Values estimated by a neural network for materials that may not exist.

At the ML model of an optimally tuned hybrid with spin-orbit coupling level, Cd6Sn4Hg3Te9Se7 (P-1, #2) shows an estimated bandgap of 0.93 eV. At the ML-HSE06 level, B11H8La2 (P1, #1) shows an estimated bandgap of 0.09 eV. According to ML-HSE06, Cs3VSe4 (I-43m, #217) has an estimated bandgap of 2.29 eV. At the ML-HSE06 level, Bi6ZnO4(AsO4)4 (P1, #1) shows an estimated bandgap of 4.58 eV. At the ML-GW (G₀W₀@HSE06) level, KHf2(AsO4)3 (R-3c, #167) shows an estimated bandgap of 8.20 eV. At the ML-HSE06 level, KMgSb (P4/nmm, #129) shows an estimated bandgap of 1.82 eV. At the ML-HSE06 level, Cu3Ge4Te6Mo5Ir2 (P21/m, #11) shows an estimated bandgap of 0.00 eV. At the ML-HSE06 level, zinc tellurite (Cm, #8) shows an estimated bandgap of 4.38 eV. At the ML-HSE06 level, Sr2SnN2 (Cmce, #64) shows an estimated bandgap of 0.00 eV. At the ML-HSE06 level, Cd2Pt2O7 (Fd-3m) shows an estimated bandgap of 0.00 eV. At the ML-HSE06 level, LiCeYO4 (Imma) shows an estimated bandgap of 4.18 eV. According to ML-HSE06, Ru11Be6Sb12 (C2/m, #12) has an estimated bandgap of 0.00 eV. At the ML-HSE06 level, Rb2UO2F4 (C2/m) shows an estimated bandgap of 5.03 eV. According to ML-HSE06, RbTa3Mo2O14 (Imm2, #44) has an estimated bandgap of 3.83 eV. At the ML-HSE06 level, Ba2Co2ClF7 (P21/m) shows an estimated bandgap of 5.01 eV. According to ML-HSE06, Ca3Mn4As4PbO24 (P-1, #2) has an estimated bandgap of 2.71 eV. According to ML-HSE06, Pa16H8BrO40F7 (P-1) has an estimated bandgap of 3.85 eV. At the ML-HSE06 level, RbCrSnBr6 (P312, #149) shows an estimated bandgap of 2.12 eV. At the ML-HSE06 level, CaNi2(AsO4)2 (R-3, #148) shows an estimated bandgap of 4.72 eV. At the ML-HSE06 level, ordered GdI0.5Cl2.5 (Amm2, #38) shows an estimated bandgap of 3.74 eV. According to ML-HSE06, HfMo2O6 (P21, #4) has an estimated bandgap of 1.11 eV. According to ML-HSE06, La6O8(O2) (P-31m) has an estimated bandgap of 4.36 eV. According to ML-HSE06, CdZn2Se3 (Cmc21, #36) has an estimated bandgap of 2.12 eV. According to ML-HSE06, Sr4Bi2O (P21/c, #14) has an estimated bandgap of 1.22 eV. According to ML-HSE06, Bi4GaPt4O14(VO4) (Pm) has an estimated bandgap of 1.98 eV. At the ML-HSE06 level, Al7TiW12O48 (P1, #1) shows an estimated bandgap of 2.31 eV. According to an ML model of an optimally tuned hybrid with spin-orbit coupling, MgZn2(VO4)2 (P21/c, #14) has an estimated bandgap of 5.67 eV. According to ML-HSE06, SrMn2CuSe3S (P6/mmm, #191) has an estimated bandgap of 1.08 eV. According to ML-HSE06, Gd3NbO4S3 (Pna21, #33) has an estimated bandgap of 3.21 eV. At the ML-HSE06 level, Y6Cu2Sn3AuSe6 (C2/m, #12) shows an estimated bandgap of 0.00 eV. According to ML-HSE06, KNpVO6 (C2, #5) has an estimated bandgap of 3.47 eV. According to ML-G0W0 with spin-orbit coupling, magnesium titanium trioxide (I4/m, #87) has an estimated bandgap of 5.87 eV.